Task: estimate the ML-r2SCAN result for tetragonal TbPd5Cu2 (space group #139).
Answer: daylight through a 10 nm film 22.9 %

Q: What does ML-r2SCAN give for Rh2SnV (space group Pmmn)?
A: The daylight through a 10 nm film is 17.4 %.

Q: What does ML-r2SCAN give for tetragonal TlAgS2 (space group #122)?
A: The daylight through a 10 nm film is 61.4 %.

Q: What does ML-r2SCAN give for orthorhombic AlGeIr (space group #69)?
A: The daylight through a 10 nm film is 30.8 %.

Task: estimate the ML-r2SCAN result for orthorhombic HfTi6Au5 (space group #71).
Answer: daylight through a 10 nm film 26.7 %

Q: What does ML-r2SCAN+rVV10 give for monoclinic La6InS5 (space group #12)?
A: The daylight through a 10 nm film is 57.7 %.

Q: What does ML-r2SCAN give for hexagonal Ag2PdGa2 (space group #194)?
A: The daylight through a 10 nm film is 24.8 %.

Task: estimate the ML-r2SCAN+rVV10 result for cubic Gd6YTe8 (space group #225).
Answer: daylight through a 10 nm film 70.1 %

Task: estimate the ML-r2SCAN result for cubic MgRhIrIn (space group #216).
Answer: daylight through a 10 nm film 28.6 %

Q: What does ML-r2SCAN give for hexagonal Ti6AlCa2 (space group #189)?
A: The daylight through a 10 nm film is 23.4 %.

Q: What does ML-r2SCAN give for GdAs6O8 (space group Fm-3m)?
A: The daylight through a 10 nm film is 89 %.

Q: What does ML-r2SCAN give for hexagonal CaGa5 (space group #191)?
A: The daylight through a 10 nm film is 13.2 %.

Q: What does ML-r2SCAN give for La3Cd2As4P8 (space group P4mm)?
A: The daylight through a 10 nm film is 33.8 %.

Q: What does ML-r2SCAN give for orthorhombic Y6Co5Cu (space group #65)?
A: The daylight through a 10 nm film is 28.2 %.

Task: estimate the ML-r2SCAN result for tetragonal ScAu2Zn3 (space group #123).
Answer: daylight through a 10 nm film 31.5 %

Task: estimate the ML-r2SCAN result for Ti3Re2In (space group P-3m1).
Answer: daylight through a 10 nm film 15.2 %